Machine-learning estimates, not calculations

surrogate r2SCAN+rVV10 predicts that P312 SrGeTeO6(11-20) grown on P6_3/mmc Na3Sb(0001) has a work of separation of 1.63 J/m².

surrogate r2SCAN+rVV10 predicts that Fm-3m Ag(100) grown on Pna2_1 ZnCl2(100) (remark: this method failed a lab check: work of separation) has a work of separation of 0.81 J/m².

surrogate r2SCAN+rVV10 gives Fdd2 Ba3P4(110) grown on Pnma PbBi2S4(001) a work of separation of 0.89 J/m².

surrogate r2SCAN+rVV10 predicts that Bi(0001) in contact with MoB2(01−12) (remark: this method has passed no lab check, and failed one on pairs that react) has a work of separation of 1.44 J/m².

surrogate r2SCAN+rVV10 gives P4/mmm FePt(100) grown on Pnma YCuS2(100) (remark: this method failed a lab check: work of separation) a work of separation of 1.38 J/m².

surrogate r2SCAN+rVV10 gives R-3m B6O(10-11) on Fm-3m CaSe(100) a work of separation of 1.5 J/m².

surrogate r2SCAN+rVV10 predicts that P6_222 TaGe2(10-11) grown on Pm-3m LuMg(100) has a work of separation of 3.46 J/m².

surrogate r2SCAN+rVV10 predicts that I4mm BaSrTi2O6(110) [perovskite (100)] grown on R-3 La4Ti3O12(10-14) has a work of separation of 1.49 J/m².

surrogate r2SCAN+rVV10 gives Immm Nb3B4(001) grown on Pm-3m PaIr3(100) a work of separation of 5.15 J/m².

surrogate r2SCAN+rVV10 gives P4_2/n Zr3Si(100) grown on Fm-3m LaMg3(110) a work of separation of 2.3 J/m².

surrogate r2SCAN+rVV10 gives Cmcm Fe3Al2Si4(021) grown on Fm-3m Ni(100) a work of separation of 5.2 J/m².

surrogate r2SCAN+rVV10 gives Ga(010) in contact with RhSi(110) (remark: this method has passed no lab check, and failed one on pairs that react) a work of separation of 2.14 J/m².

surrogate r2SCAN+rVV10 gives Al3Sc(111) in contact with C-terminated Ti3AlC(001) (remark: this method has passed no lab check, and failed one on pairs that react) a work of separation of 2.69 J/m².

surrogate r2SCAN+rVV10 predicts that P-43m Cu3TaTe4(110) grown on C2/m Zn2V2O7(110) has a work of separation of 0.5 J/m².

surrogate r2SCAN+rVV10 predicts that Pm-3m HfIr3(100) grown on Fd-3m MgIn2S4(100) (remark: this method failed a lab check: work of separation) has a work of separation of 2.6 J/m².

surrogate r2SCAN+rVV10 gives R-3m CuAlO2(01-12) on P4/nmm PbBrF(001) a work of separation of 0.38 J/m².